Learned estimates of DFT results for real and hypothetical materials (not calculations):

| compound | space group | method | bulk modulus B [GPa] |
|---|---|---|---|
| In$_{4}$Mn$_{4}$S$_{5}$Se$_{5}$ | Cm | ML-DFT (r2SCAN) | 37.7 |